Surrogate-model predictions

- tetragonal ZrO$_{2}$ (P4$_{2}$/nmc), Y$_{\mathrm{i}}$ migration, triply positive: ML-estimated DFT (r2SCAN) migration barrier 2.43 eV
- 4H-SiC, Mg$_{\mathrm{Si}}$-Cu$_{\mathrm{i}}$ pair: ML-hybrid DFT (HSE06) (remark: shallow levels aren't counted) (-1/0) defect level above the top of the valence band 0.77 eV
- β-Si$_{3}$N$_{4}$, C$_{\mathrm{N}}$-In$_{\mathrm{Si}}$ pair: ML-hybrid DFT (HSE06) (remark: shallow levels aren't counted) (0/+1) defect level above the top of the valence band 0.37 eV
- monoclinic HfO$_{2}$, C$_{\mathrm{Hf}}$-Li$_{\mathrm{Hf}}$ pair: estimated hybrid DFT (HSE06) pairing energy for C$_{\mathrm{Hf}}^{0}$ + Li$_{\mathrm{Hf}}^{0}$ → (C$_{\mathrm{Hf}}$–Li$_{\mathrm{Hf}}$)$^{0}$ (isolated defects minus complex) 1.5 eV
- diamond-cubic C (Fd$\bar{3}$m), O$_{\mathrm{i}}$ migration, net charge 0: ML-estimated DFT (r2SCAN) migration barrier 3.29 eV
- zinc-blende BAs (F$\bar{4}$3m), diffusion of boron-site beryllium via boron vacancies, net charge -4: ML-estimated DFT (r2SCAN) migration barrier 3.38 eV
- β-Ga$_{2}$O$_{3}$ (C2/m), Y$_{\mathrm{Ga}}$-F$_{\mathrm{i}}$ pair: estimated hybrid DFT (HSE06) pairing energy for Fermi energy at the conduction band edge (isolated defects minus complex) 0.76 eV
- α-Al$_{2}$O$_{3}$ (R$\bar{3}$c), Ag$_{\mathrm{Al}}$-F$_{\mathrm{O}}$ pair: ML-hybrid DFT (HSE06) (remark: shallow levels aren't counted) (+1/+2) defect level above the top of the valence band 0.07 eV
- rutile GeO$_{2}$, Ga$_{\mathrm{Ge}}$-O$_{\mathrm{i}}$ pair: ML-estimated hybrid DFT (HSE06) pairing energy for Ga$_{\mathrm{Ge}}^{-1}$ + O$_{\mathrm{i}}^{0}$ → (Ga$_{\mathrm{Ge}}$–O$_{\mathrm{i}}$)$^{-1}$ (isolated defects minus complex) 0.08 eV
- zinc-blende Si$_{0.5}$Ge$_{0.5}$ (F$\bar{4}$3m), Sr$_{\mathrm{Ge}}$-F$_{\mathrm{i}}$ pair, ordered arrangement of the alloy atoms: estimated hybrid DFT (HSE06) pairing energy for Sr$_{\mathrm{Ge}}^{-1}$ + F$_{\mathrm{i}}^{-1}$ → (Sr$_{\mathrm{Ge}}$–F$_{\mathrm{i}}$)$^{-2}$ (isolated defects minus complex) 0.66 eV
- MgO (Fm-3m), Lu on Mg's site next to Se on O's site: surrogate hybrid DFT (HSE06) pairing energy for Lu$_{\mathrm{Mg}}^{+1}$ + Se$_{\mathrm{O}}^{+2}$ → (Lu$_{\mathrm{Mg}}$–Se$_{\mathrm{O}}$)$^{+3}$ (isolated defects minus complex) -0.86 eV
- ordered Hf$_{0.5}$Zr$_{0.5}$O$_{2}$ (Pc), I$_{\mathrm{O}}$-La$_{\mathrm{Hf}}$ pair, ordered arrangement of the alloy atoms: ML-estimated hybrid DFT (HSE06) (remark: shallow levels aren't counted) (0/+2) defect level below the bottom of the conduction band 4.31 eV
- wurtzite GaN (P63mc), Se on N's site next to W on Ga's site: ML-estimated hybrid DFT (HSE06) pairing energy for neutral pair from neutral constituents (isolated defects minus complex) 0.51 eV
- wurtzite AlN (P6$_{3}$mc), B$_{\mathrm{Al}}$-K$_{\mathrm{Al}}$ pair: surrogate hybrid DFT (HSE06) pairing energy for B$_{\mathrm{Al}}^{0}$ + K$_{\mathrm{Al}}^{+1}$ → (B$_{\mathrm{Al}}$–K$_{\mathrm{Al}}$)$^{+1}$ (isolated defects minus complex) 1.39 eV
- zircon-type HfSiO$_{4}$, Cu$_{\mathrm{Si}}$-Na$_{\mathrm{Si}}$ pair: ML-hybrid DFT (HSE06) (remark: shallow levels aren't counted) (-4/-3) defect level above the top of the valence band 3.07 eV
- quartz (SiO$_{2}$) (P3$_{2}$21), F$_{\mathrm{O}}$-Be$_{\mathrm{i}}$ pair: surrogate hybrid DFT (HSE06) pairing energy for neutral pair from neutral constituents (isolated defects minus complex) 1.54 eV
- WS2 (P63/mmc), Nb migration by the interstitial mechanism, bulk 2H, charge +2: surrogate DFT (r2SCAN) migration barrier 1.41 eV
- hexagonal BN, Mo$_{\mathrm{B}}$-Cu$_{\mathrm{i}}$ pair: surrogate hybrid DFT (HSE06) pairing energy for neutral pair from neutral constituents (isolated defects minus complex) 2.41 eV
- Au (Fm-3m), Co migration by the vacancy mechanism, fcc, on Au's site, paired with a vacancy of Au: ML-predicted DFT (r2SCAN) migration barrier 0.44 eV
- zircon-type ZrSiO$_{4}$, Ga$_{\mathrm{Si}}$-Sb$_{\mathrm{Si}}$ pair: surrogate hybrid DFT (HSE06) pairing energy for Ga$_{\mathrm{Si}}^{-1}$ + Sb$_{\mathrm{Si}}^{-1}$ → (Ga$_{\mathrm{Si}}$–Sb$_{\mathrm{Si}}$)$^{-2}$ (isolated defects minus complex) -0.15 eV
- TiO2 (P42/mnm), Fe migration by the interstitial mechanism, rutile, charge +1: ML-DFT (r2SCAN) migration barrier 0.67 eV
- fluorite CaF$_{2}$, Cl$_{\mathrm{F}}$-Ni$_{\mathrm{i}}$ pair: surrogate hybrid DFT (HSE06) pairing energy for Cl$_{\mathrm{F}}^{0}$ + Ni$_{\mathrm{i}}^{0}$ → (Cl$_{\mathrm{F}}$–Ni$_{\mathrm{i}}$)$^{0}$ (isolated defects minus complex) 0.53 eV
- zinc-blende InP (F-43m), Ga on In's site next to a vacancy of In: estimated hybrid DFT (HSE06) pairing energy for Fermi energy at the valence band edge (isolated defects minus complex) 0.1 eV
- Si2N2O (Cmc21), O on N's site next to interstitial Be: ML-hybrid DFT (HSE06) pairing energy for O$_{\mathrm{N}}^{+1}$ + Be$_{\mathrm{i}}^{+2}$ → (O$_{\mathrm{N}}$–Be$_{\mathrm{i}}$)$^{+3}$ (isolated defects minus complex) -2.1 eV